Estimates, from a fitted model

For each compound: ML-estimated Debye temperature [K]; ML-estimated volume per atom V₀ [Å³]; ML-estimated isotropic shear modulus [GPa]; ML-estimated melting point T_m [K]; ML-estimated thermal conductivity [W/(cm K)]
Ta2V1.78Si2.22 (#194) = 462 14.5 126 2499 0.147
PtSe = 192 21 27.2 1503 0.113
LaRuAs0.85P0.15O = 334 18.0 55 1883 0.0393
Fe0.27Ni0.73 = 465 11.2 84 1658 1.41
La2ZnCr8 = 307 16.9 37.2 1365 0.0349
SrPt6 = 266 18.0 79 2051 0.307
C2PrCo = 449 13.2 76 1887 0.060
Ge2Al = 320 19.4 36.3 765 0.314
Sr2CaMoN4 = 362 17.3 38.6 1733 0.0285
BaTeS3 = 205 28 15.7 1001 0.0079
AsF0.03FeLaO0.97 (P4/nmm) = 317 17.7 44.3 1802 0.0347
Co0.69Pd0.31 = 392 12.3 74 1576 0.90
Cu3Br = 210 17.0 18.8 993 0.216
Ce5TmRh4 = 152 24 17.4 1205 0.0413
C(WO4)2 = 325 13.5 37.4 1107 0.0320
AlSnPt = 266 19.4 41.1 1466 0.58
RuBr2.95O0.05 = 143 27 9.3 599 0.0098
Li0.3Ta0.94P0.06S2 = 265 18.5 39.9 1588 0.0206
Sn0.04Ca0.96S = 427 23 42.1 2475 0.078
CaPt2Ga2 (#139) = 213 18.5 31.2 1412 0.385
TaGeOs2 = 278 14.8 104 2249 0.144
Li0.3Cs0.7F = 200 21 11.6 834 0.0068
CaRh2As2 = 290 17.6 47.0 1521 0.155
PtC = 319 11.7 85 1492 0.254
Li3MoO4Br (P4/nmm) = 328 14.7 20.6 1046 0.0209
Y10RhCd3 = 232 29 26.2 1237 0.0093
RuW6Se3S11 = 246 18.6 37.9 1430 0.202
InAlNi4 = 353 12.6 60 1365 0.196
LaAsPO = 301 19.9 37.0 1602 0.0295
Ti2Os2C3 = 503 10.9 148 2215 0.182
MgZr = 320 23 31.6 1316 0.260
Fe0.8Rh0.2Ge (Pnma) = 371 13.7 69 1237 0.0326